Machine-learning estimates, not calculations

formula & symmetry & system & method & remark & result \\
\hline
monoclinic HfO$_{2}$ & - & complex of Fe replacing Hf and a Li interstitial & surrogate HSE06 & - & association energy (positive if bound) for (Fe$_{\mathrm{Hf}}$-Li$_{\mathrm{i}}$)$^{•}$ formed from Fe$_{\mathrm{Hf}}^{×}$ + Li$_{\mathrm{i}}^{•}$ 0.39 eV \\
4H-SiC & P63mc & Lu on C's site next to interstitial Mn & ML-HSE06 & - & association energy (positive if bound) for (Lu$_{\mathrm{C}}$-Mn$_{\mathrm{i}}$)$^{•}$ formed from Lu$_{\mathrm{C}}^{×}$ + Mn$_{\mathrm{i}}^{•}$ 1.55 eV \\
GaN & P6$_{3}$mc, hexagonal & Re$_{\mathrm{i}}$ diffusion, wurtzite, 3+ charge state & ML-estimated r2SCAN & - & migration barrier 1.62 eV \\
ZrO$_{2}$ & P2$_{1}$/c, monoclinic & W$_{\mathrm{i}}$ diffusion, monoclinic, 3+ charge state & surrogate HSE06 & - & migration barrier 2.8 eV \\
α-Al$_{2}$O$_{3}$ & - & complex of Ga replacing Al and a Li interstitial & ML-HSE06 & shallow levels aren't counted & (-/+) level relative to the valence band maximum 6.64 eV \\